These calculated values have been blurred a little, so none is exact

When Ti on Hf's site in polar orthorhombic HfO2 is calculated with approximate HSE06 (remark: the host may rearrange around Ti_Hf(+2)), the depth of the +2/+1 level below the CBM is 5.32 eV.
When C on the Si sublattice in the first coordination shell of the O interstitial in alpha-quartz SiO2 (space group P3221) is calculated with approximate HSE06 (remark: C_Si–O_i(-2) is lower with its parts further apart), the depth of the 0/-2 level below the CBM is 3.34 eV.
When the Si_Ga-V_O complex in β-Ga2O3 is calculated with approximate HSE06 (remark: Si_Ga–v_O(+3) has rearranged away from the named sites), the E_C − ε(+3/+1) is 1.48 eV.